All results below come from a machine-learned surrogate that estimates what the named method would give; none is a calculation or measurement. Some random noise has been added.

Note that the estimated r2SCAN segregation energy (energy change on moving the dopant from inside the semiconductor to its most stable interface site) for Os on Ge(111) with Ta at an interstitial site at the interface (remark: an idealized interface) is -2.6 eV.
In the estimated r2SCAN description of an extra Na atom between lattice sites at the buried interface of ZrW2-covered Si(110) (remark: an idealized interface), the segregation energy (dopant energy at the best interface site minus that inside the semiconductor) is about -2.24 eV.
Method: estimated r2SCAN; property: segregation energy (minimum dopant energy over interface sites minus its energy within the semiconductor); structure: W at an interstitial site at the PtSn/Si(110) interface (remark: an idealized interface); value: about -1.7 eV.
For the segregation energy for the N-on-Si substitution at the interface that Si(001) forms with La (remark: an idealized interface), the estimated r2SCAN value is -3.8 eV.
Turning to an interface between Sb and Si(111) containing interstitial B (remark: an idealized interface), the estimated r2SCAN best-site segregation energy (interface minus semiconductor interior) amounts to -2.5 eV.
If you need the interfacial dopant segregation energy for the Ti_i defect in the interfacial region of Hf4CuSi4/SiGe(110) (remark: an idealized interface), estimated r2SCAN gives about -2.8 eV.
Method: estimated r2SCAN; property: minimum segregation energy (interface minus semiconductor interior, at the most favourable site); structure: an extra O atom between lattice sites located at the SiGe(001)/Bi boundary (remark: an idealized interface); value: -0.6 eV.
For reference, the estimated r2SCAN minimum segregation energy (interface minus semiconductor interior, at the most favourable site) for the IrSi (MnP type)/Si(110) heterointerface hosting an interstitial H atom (remark: an idealized interface) is -1.6 eV.
At the estimated r2SCAN level, the segregation energy (final minus initial energy as the dopant leaves the semiconductor interior for the best interface site) for Zn at a site normally held by Si at the boundary between Si(001) and a film of amorphous HfTiO4 (remark: an idealized interface; a learned potential made the glass) is about 0.0 eV.
The estimated r2SCAN prediction for the bulk-to-interface transfer energy (dopant energy at the best interface site minus that in the semiconductor) of the Co_i defect at the interface between ScGe and Si(110) (remark: an idealized interface) is -3.07 eV.
The predicted dopant segregation energy (best interface site relative to the semiconductor interior, negative if the interface is preferred) for an extra Ta atom between lattice sites at the interface that Si(001) forms with amorphous Al0.6Nd0.4O1.5 (remark: an idealized interface; a learned potential made the glass), using estimated r2SCAN, is -0.2 eV.
If estimated r2SCAN is used for Cu at an interstitial site at the boundary between Si(001) and a film of amorphous Ga0.7La0.3O1.5 (remark: an idealized interface; a learned potential made the glass), the resulting segregation energy (dopant energy at the best interface site minus that inside the semiconductor) is -0.96 eV.
System: substitutional Ga on the Si site placed at the BeAu-on-Si(001) interface (remark: an idealized interface); functional: estimated r2SCAN; segregation energy (energy change on moving the dopant from inside the semiconductor to its most stable interface site): -1.1 eV.
Question: For Ca (fcc) on Si(110) with the Pd interstitial at the interface (remark: an idealized interface), what is the segregation energy (best interface site versus semiconductor bulk, negative values favour pile-up) in estimated r2SCAN? Answer: -2.3 eV.
In this work, the interface segregation energy for Ta at an interstitial site at the plane of contact between Ta2B and Si(110) (remark: an idealized interface) at the estimated r2SCAN level is -2.7 eV.
